Crystal & Space group & System & Method & Result \\
\hline
CdZnSeS & No. 33 & (010) surface & ML-DFT-r2SCAN & surface energy 0.38 J/m² \\
NaAuC2 & P4/mmm & temperature: 300 & ML-r²SCAN+rVV10 & mean lattice thermal conductivity with one isotope of each element at 300 K by the Boltzmann equation in r2SCAN 11.7 W/(m K) \\
Ti$_2$Co$_7$Ge$_2$Rh$_2$ & No. 139 & (001) surface & ML-RPBE & adsorption energy of N by RPBE -0.24 eV \\
Gd$_6$Zr$_2$TaO$_{15}$ & No. 2 & - & ML-DFT-r2SCAN & shear modulus 71 GPa \\